Estimates, from a fitted model

For each compound: ML-estimated mean atomic volume [Å³]; ML-estimated total thermal conductivity [W/(cm K)]; ML-estimated highest phonon frequency [wavenumbers]; ML-estimated Debye temperature θ_D [K]
InNa₃Rb₂O₄ 17.3 0.0188 547 306
CrScB₂O₆ 9.3 0.130 1273 755
DyHgCsSe₃ 31 0.0058 219 151
NbAlO 12.8 0.104 561 511
ZrH8N2F6 8.6 0.0181 2475 364
KErSe0.06Te1.94 (space group R-3m) 34 0.0170 159 186
NaLaTe2Rh4S6 20 0.0226 356 261
SeGaSb₂ 28 0.0298 233 218